Predictions of a model fitted to DFT.

compound; symmetry; method; Eg (r2SCAN, no SOC) [eV]
HfK₂SSe₂; Cmcm; ML-r2SCAN meta-GGA; 1.82
Na₂PdSe₂O₆; C2/m; ML-r2SCAN meta-GGA; 1.88
Cu₃Fr₂CsAs₂; R3̄m; ML-r2SCAN meta-GGA; 1.43
Rb₃ScFe₂O₆; I4̄; ML-r2SCAN meta-GGA; 2.72
Sn₁₄H₁₃NaS₇; P2₁; ML-r2SCAN meta-GGA; 1.67
KMg2Cl5; Cmcm; ML-r2SCAN meta-GGA; 5.70
C6H4B2NI; P21; ML-r2SCAN meta-GGA; 2.11
KBr₂; C2/m; ML-r2SCAN meta-GGA; 2.16
Ag₂Al₃NaS₃O₃; P1̄; ML-r2SCAN meta-GGA; 2.40
Ga₉K₃O₂S₁₃; P6̄; ML-r2SCAN meta-GGA; 2.72
Fr4KH3F2; Immm; ML-r2SCAN meta-GGA; 2.67
magnesium titanium phosphate; R3̄; ML-r2SCAN meta-GGA; 3.23